Estimated by a model fitted to DFT

monoclinic HfO2 (space group P21/c), Cu on Hf's site next to In on Hf's site / ML-predicted HSE06 (remark: shallow levels aren't counted) / (2-/3-) triple acceptor level above the valence band 2.29 eV